tetragonal NaBiTeSe (P4/nmm, #129) was studied in ML-r2SCAN+rVV10, where its predicted energy band gap equals 1.1 eV.

Within ML-r2SCAN+rVV10, monoclinic Cs4Ba2Sr2Cd4Co3O16 (P2, #3) is found to have a predicted energy band gap of 0.8 eV.

Within ML-GGA-PBEsol, cubic Y-Pd-Ru compound YPdRu14 (Fm-3m, #225) is found to have an E_form of 0.1 eV per atom.

Within ML-r2SCAN meta-GGA, Sm-211 (BaSm2CuO5) (remark: 4f levels left out) is found to have a predicted energy band gap of 1.5 eV.

Within ML-r2SCAN meta-GGA, tetragonal InPd4O2F4 (P-42m, #111) is found to have a predicted energy band gap of 0.0 eV.

The (110) surface plane of cubic cadmium tin oxide (Cd3SnO) (Pm-3m, #221) was studied in ML-r2SCAN meta-GGA, where its work function φ equals 4.0 eV.

Within ML-HSE06 with spin–orbit coupling, the junction between In0.125Al0.0625Ga0.8125As and Ge grown on Ge(110) (remark: this method failed a lab check) is found to have an Ec(Ge) - Ec(In0.125Al0.0625Ga0.8125As) of 0.0 eV.

Within ML-r2SCAN+U, tetragonal magnesium manganese molybdenum oxide (Mg7MnMo16O32) (I-42m, #121) is found to have an electron band mass of 2.0 m₀.

Within ML-r2SCAN with HSE06 band edges, TiIr/4H-SiC(0001) (remark: this method failed a lab check) is found to have a ΦBn of 1.2 eV.

Within ML-r2SCAN meta-GGA, NiB/β-Ga2O3(010) is found to have an interfacial energy σ of 1.4 J/m^2.

Within ML-r2SCAN meta-GGA, trigonal rhodium cobalt iridium silicide (RhCoIrSi2) (P3m1, #156) is found to have a G of 101 GPa.

ZnTe/In0.125Al0.75Ga0.125As0.0625P0.0625Sb0.875 on In0.25Ga0.75As(001) was studied in ML-HSE06 with spin–orbit coupling (remark: this method failed a lab check), where its Ec(In0.125Al0.75Ga0.125As0.0625P0.0625Sb0.875) - Ec(ZnTe) equals -0.5 eV.